Y5Nb2In3Ga16 [P2/m] | ML-r²SCAN | modulus of rigidity 53 GPa